Surrogate-model predictions

polar orthorhombic hafnium(IV) oxide (Pca2$_{1}$), $\mathrm{Co_{i}}$–$\mathrm{Si_{Hf}}$ by estimated HSE06 hybrid DFT (remark: shallow levels aren't counted) => (2−/−) CTL above the VBM 5.11 eV